Estimates, from a fitted model

Columns: ML-estimated bandgap [electron volts]; ML-estimated formation enthalpy [eV/atom]; ML-estimated mean atomic volume [Å³ per atom]; ML-estimated Debye characteristic temperature [K]
CaIn1.4Bi0.6Se2S2 1.6 -1.05 25.3 218
Ce$_{0.59}$Nd$_{0.41}$O$_{1.915}$ 3.2 -3.77 13.83 435
NiF0.4I1.6 2.3 -0.61 26.3 153
Pnma Sb$_{0.1}$Al$_{1.9}$ZrTe$_{5}$ 1.0 -0.77 30.4 185
Ca0.9TiMn0.1O3 2.7 -3.39 11.18 635
Rb2PtBr6 1.8 -1.19 31.6 124
K$_{2}$Li$_{2}$TeF$_{8}$ 5.4 -2.74 14.70 274
RbCaCl$_{4}$ 4.2 -2.21 30.6 178
KPrSiS$_{4}$ 3.5 -1.67 25.3 239
Nd$_{0.4}$Y$_{0.6}$Cu$_{3}$Te$_{3}$ 0.38 -0.67 23.4 220
Ca$_{0.47}$Mg$_{0.53}$WO$_{4}$ 4.3 -2.71 11.81 386
ZnMgSn$_{1.2}$Si$_{0.8}$Sb$_{4}$ 0.69 -0.14 30.4 241
SnH$_{5}$CI$_{2.15}$Br$_{0.85}$As$_{2}$ 1.8 -0.18 22.0 140
NaInS$_{1.17}$Se$_{0.83}$ 2.6 -1.04 22.4 262
In$_{7}$Ga$_{10}$P$_{17}$ 2.0 -0.45 22.3 367
Ca$_{0.29}$Zn$_{0.71}$O 3.7 -2.20 13.08 386
Ga0.17In1.83Se3 1.8 -0.65 28.0 186
Hg$_{3}$(OI)$_{2}$ 2.2 -0.48 25.2 109
YSeGaS2 2.6 -1.61 24.1 257
Si$_{0.7}$Sn$_{0.3}$ 0.77 0.05 23.7 394
EuCl$_{1.94}$Br$_{0.06}$ 3.6 -2.77 26.0 215
SrZrTl2Se4 1.3 -1.31 28.4 174
RbCo(SeO3)2 3.6 -1.26 15.59 271
Ca$_{3}$In$_{6}$Ga$_{2}$Se$_{15}$ 2.2 -1.05 26.8 200
Eu$_{2}$CuSi$_{2}$S$_{6}$O 2.0 -1.64 20.8 283
Ta2Tl2Zn3In6S18 2.2 -0.83 23.7 224
Cs$_{2}$SnI$_{5.1}$Br$_{0.9}$ 1.3 -1.12 43.3 101
K$_{0.85}$Cs$_{0.15}$SbW$_{2}$Se$_{8}$ 1.4 -0.46 27.9 146
BaInSe$_{3}$ 2.1 -1.35 29.8 186
GeTe11Tl2Ga4Zn2 1.1 -0.41 30.7 177
Zn0.95Ga0.07P0.05Se0.93 2.4 -0.82 22.6 277
Sb$_{0.78}$GaBi$_{0.22}$ 0.30 -0.16 29.0 244